ML-r2SCAN predicts that Al1 In6 Y1 [P4/mmm] has an ω$_p$ of 6.17 eV.